Surrogate-model predictions

{"formula": "theta-aluminum(III) oxide", "case": "Cl on the O site paired with Si on the Al site", "xc": "ML-estimated HSE06", "association energy (energy cost of separating the pair) for neutral pair from neutral constituents [eV]": 1.97}
{"formula": "monoclinic HfO2", "sg": "P21/c", "case": "Se on O's site next to Sn on Hf's site", "xc": "surrogate HSE06", "association energy (energy cost of separating the pair) for Fermi level at the host's own trapped hole's level [eV]": -0.08}